Machine-learning estimates, not calculations

trigonal Mg3Nb6O11(10-10) on orthorhombic InGaN2(100) [wurtzite (11-20)] by ML-predicted r2SCAN+rVV10 => work per unit area to separate the interface into two free surfaces 1.79 J/m^2
Fm-3m Co2FeAl(110) on R-3m B(11-20) by ML-predicted r2SCAN+rVV10 (remark: this method failed a lab check: work of separation) => work per unit area to separate the interface into two free surfaces 3.51 J/m^2
tetragonal Nb5Se4(100) on scheelite-type HfGeO4(001) by ML-predicted r2SCAN+rVV10 (remark: this method failed a lab check: work of separation) => work per unit area to separate the interface into two free surfaces 0.65 J/m^2
P63/mmc Hf(0001) on Pm-3m ErMg(110) by ML-predicted r2SCAN+rVV10 => work per unit area to separate the interface into two free surfaces 2.79 J/m^2
Pnma NiGe(011) on C2/m Ca3V2O8(201) by ML-predicted r2SCAN+rVV10 (remark: this method failed a lab check: work of separation) => work per unit area to separate the interface into two free surfaces 0.77 J/m^2
MAX-phase Ti2GaN(0001) on rhombohedral Sb(0001) by ML-predicted r2SCAN+rVV10 => work per unit area to separate the interface into two free surfaces 2.14 J/m^2
orthorhombic Ta3S2(010) on rhombohedral ZnSnO3(11-20) by ML-predicted r2SCAN+rVV10 (remark: this method failed a lab check: work of separation) => work per unit area to separate the interface into two free surfaces 1.28 J/m^2
TiSi2(010) [Cmcm] on trigonal ZrTe2(0001) by ML-predicted r2SCAN+rVV10 => work per unit area to separate the interface into two free surfaces 1.34 J/m^2
orthorhombic SrNbO3(101) on trigonal Ag2F(10-10) by ML-predicted r2SCAN+rVV10 => work per unit area to separate the interface into two free surfaces 2.2 J/m^2
cubic BP(100) on cubic LiCl(100) by ML-predicted r2SCAN+rVV10 => work per unit area to separate the interface into two free surfaces 0.13 J/m^2
cubic FeRh(100) on trigonal Ni2In3(10-10) by ML-predicted r2SCAN+rVV10 => work per unit area to separate the interface into two free surfaces 3.32 J/m^2
D0a TaNi3(001) on hexagonal MoC(11-20) by ML-predicted r2SCAN+rVV10 => work per unit area to separate the interface into two free surfaces 4.47 J/m^2